Surrogate-model predictions:

According to ML-r2SCAN+rVV10, melt-quenched amorphous As30Se50S20 (remark: a learned potential made the glass) has an energy of formation ΔE_f of 0.00 eV/atom.
According to ML-r2SCAN+rVV10, amorphous Zr76Al24 oxynitride with 35% N (remark: a learned potential made the glass) has an energy of formation ΔE_f of -2.82 eV/atom.
According to ML-r2SCAN+rVV10, melt-quenched amorphous Si57C25O9H9 (ρ = 2.189 g/cm³) (remark: a learned potential made the glass) has an energy of formation ΔE_f of -0.13 eV/atom.
According to ML-r2SCAN+rVV10, amorphous Ag71Si20Sn9 oxide (remark: a learned potential made the glass) has an energy of formation ΔE_f of -1.40 eV/atom.
According to ML-r2SCAN+rVV10, amorphous La54Hf32Y14 oxynitride with 27% N (remark: a learned potential made the glass) has an energy of formation ΔE_f of -3.13 eV/atom.
At the ML-r2SCAN+rVV10 level, amorphous Al47Hf35Zr18 oxynitride with 12% N (remark: a learned potential made the glass) shows an energy of formation ΔE_f of -3.23 eV/atom.
At the ML-r2SCAN+rVV10 level, melt-quenched amorphous Si33C62H5 (ρ = 2.788 g/cm³) (remark: a learned potential made the glass) shows an energy of formation ΔE_f of 0.40 eV/atom.
According to ML-r2SCAN+rVV10, melt-quenched amorphous Zr19Te55S26 (remark: a learned potential made the glass) has an energy of formation ΔE_f of -0.47 eV/atom.
According to ML-r2SCAN meta-GGA, a-Ti59Al37Mo4 (remark: a learned potential made the glass) has an energy of formation ΔE_f of -0.17 eV/atom.
According to ML-r2SCAN+rVV10, melt-quenched amorphous 68.4SrO·31.6Y2O3 (remark: a learned potential made the glass) has an energy of formation ΔE_f of -3.37 eV/atom.
According to ML-r2SCAN meta-GGA, a-Zr40Ir27Ta19Cu14 (remark: a learned potential made the glass) has an energy of formation ΔE_f of -0.38 eV/atom.
According to ML-r2SCAN+rVV10, melt-quenched amorphous Sb10Te61Se29 (remark: a learned potential made the glass) has an energy of formation ΔE_f of 0.06 eV/atom.
At the ML-r2SCAN+rVV10 level, melt-quenched amorphous Si0.58Al0.42O1.324N0.311 (remark: a learned potential made the glass) shows an energy of formation ΔE_f of -2.63 eV/atom.
At the ML-r2SCAN+rVV10 level, melt-quenched amorphous Ga35Sr11S54 (remark: a learned potential made the glass) shows an energy of formation ΔE_f of -1.03 eV/atom.
At the ML-r2SCAN meta-GGA level, a-W38Ti36Zn26 (remark: a learned potential made the glass) shows an energy of formation ΔE_f of 0.16 eV/atom.
At the ML-r2SCAN+rVV10 level, melt-quenched amorphous Al0.6Sr0.26B0.14O0.397N0.648 (remark: a learned potential made the glass) shows an energy of formation ΔE_f of -1.99 eV/atom.
According to ML-r2SCAN+rVV10, amorphous Zr43Al42Hf11Si4 oxide (remark: a learned potential made the glass) has an energy of formation ΔE_f of -3.47 eV/atom.
At the ML-r2SCAN+rVV10 level, melt-quenched amorphous Zn33In13Te40Se14 (remark: a learned potential made the glass) shows an energy of formation ΔE_f of -0.43 eV/atom.
According to ML-r2SCAN+rVV10, melt-quenched amorphous 89SnO2·11ZnO (remark: a learned potential made the glass) has an energy of formation ΔE_f of -1.72 eV/atom.
According to ML-r2SCAN+rVV10, melt-quenched amorphous Al0.67Na0.33O0.822N0.232 (remark: a learned potential made the glass) has an energy of formation ΔE_f of -2.53 eV/atom.
At the ML-r2SCAN+rVV10 level, melt-quenched amorphous Al0.48Si0.39Hf0.13O1.237N0.349 (remark: a learned potential made the glass) shows an energy of formation ΔE_f of -2.70 eV/atom.
At the ML-r2SCAN+rVV10 level, melt-quenched amorphous 47Ta2O5·40Bi2O3·13Al2O3 (remark: a learned potential made the glass) shows an energy of formation ΔE_f of -2.50 eV/atom.
According to ML-r2SCAN meta-GGA, a-Ni77Mg19Sc4 (remark: a learned potential made the glass) has an energy of formation ΔE_f of -0.04 eV/atom.
At the ML-r2SCAN meta-GGA level, melt-quenched amorphous Co33Ta4Si30B33 (remark: a learned potential made the glass) shows an energy of formation ΔE_f of -0.07 eV/atom.